Rough figures, taken from calculations and perturbed at random.

Here the unrelaxed work of separation for the largely disordered TlZn–a-ZrO₂ interface, with 7 interfacial O atoms per nm² (remark: a learned potential made the glass) is given by approximate r²SCAN as about 3.3 J/m².
[approximate r²SCAN+rVV10 with HSE06 band edges] The hole barrier from the lower sheet into the upper for WSeTe on HfSe2 (remark: unreliable, as it has next to no gap; this method failed a lab check: barrier for holes) is -1.32 eV.
For nitrogen on the oxygen site complexed with titanium on the hafnium site (NO–TiHf) in HfSiO₄ (I4₁/amd), the binding energy (positive if they attract) (N_O(-1) + Ti_Hf(0) → N_O–Ti_Hf(-1)) expected from approximate HSE is 0.71 eV.
Evaluating the segregation energy (from the interior of GaN) for Cl as an interstitial at the interface of In0.25Ga0.75N on GaN(0001) (2.85×10¹⁴ per cm²) with approximate HSE gives -1.05 eV.
